## Cr3VAs2O12 [P212121], at 300 kelvin
ML-r2SCAN+U results
phonon thermal conductivity of the isotopically pure crystal: 5.7 W/m·K

## VY12Sr2Te2S28 [C2]
ML-r²SCAN results
estimated bandgap: 0.45 eV

## titanium gallium oxide Ti2GaO [P63/mmc], migration of the oxygen vacancy, path: the easiest
ML-r2SCAN on a learned potential's paths results
migration energy barrier: 2.53 eV

## silver tungsten sulfide Ag2WS4 [I-42m], silver vacancy
ML-r2SCAN+rVV10 with HSE06 band edges results
remark: further charges may be stable
trap level Et − Ev (0/-): 0.23 eV

## MgSeO3 [Pnma], fluorine atom occupying an oxygen lattice site
ML-HSE results
remark: further charges may be stable
trap level Et − Ev (+/0): 2.46 eV

## Ni5Fe3NbMnZr6 [P21]
ML-r²SCAN results
B0: 139 GPa

## Cu2IBr [I-42d]
ML-r2SCAN+rVV10 results
ΔHf: -0.24 eV per atom

## Ga3BO6 [P-1], B_Ga–Ga_B double antisite, charge: 0
ML-r²SCAN results
formation energy of a pair of neighbouring anti-site defects: 0.91 eV

## CdInGaTe2S2 [P-1]
ML-r2SCAN+rVV10 results
CBM effective mass: 0.227 m_e

## AlInP2(100) [zincblende (110)] on RbSmSe2(0001)
ML-r2SCAN+rVV10 with HSE06 band edges results
remark: 4f levels left out
valence-band edge of AlInP2 above that of RbSmSe2: -1.54 eV

## Sr2P2S6 [P21/c], arsenic atom occupying a sulfur lattice site
ML-r2SCAN with HSE06 band edges results
remark: further charges may be stable
trap level Et − Ev (+/0): 1.35 eV

## Sr2Pd12Sb7 [P-3]
ML-r²SCAN results
ΔHf: -0.62 eV per atom

## AlGaN2(10-10) contacted by TiGe2
ML-r2SCAN with HSE06 band edges results
remark: this method failed a lab check
electron barrier height: 1.33 eV

## CaMgSe2 [P4/mmm]
ML-r2SCAN+rVV10 results
estimated bandgap: 2.23 eV

## PtAgTeO6 [C2/c]
ML-r²SCAN results
remark: without LO-TO splitting
maximum zone-center phonon frequency (no LO-TO splitting): 648 cm-1

## CdZnSe2(100) (P-4m2) [zincblende (110)] on MgTe2(110)
ML-r2SCAN+rVV10 with HSE06 band edges results
valence-band edge of CdZnSe2 above that of MgTe2: -0.40 eV

## amorphous Fe48B31Ti21
ML-r²SCAN results
remark: a learned potential made the glass
material density: 6.27 g/cm3

## copper zinc oxide CuZnO2 [Pna21]
ML-r2SCAN+U results
remark: without LO-TO splitting
maximum zone-center phonon frequency (no LO-TO splitting): 591 cm-1

## HfPdBa intermetallic [Pnma], (0 0 1) surface plane
ML-GGA-PBEsol results
work function: 2.14 eV

## samarium lithium sulfide SmLiS2 [P21/c], (1 1 -1) surface plane, from the bulk band edges
ML-r²SCAN results
remark: 4f levels left out
IP: 5.42 eV

## barium scandium oxide BaSc4O7 [C2/c], migration of the barium interstitial, ion charge: 2, path: the easiest
ML-HSE06 on a learned potential's paths results
migration energy barrier: 0.92 eV

## MnH5 [Cmmm]
ML-HSE results
estimated bandgap: 0.10 eV

## Si(100) contacted by Mo2C, with segregated Bi
ML-r2SCAN with HSE06 band edges results
remark: this method failed a lab check
electron barrier height: 0.42 eV

## cerium copper iridium arsenide Ce2Cu3Ir3As4 [R-3m], (01-12) surface plane
ML-r²SCAN results
γ_surf: 1.05 J/m²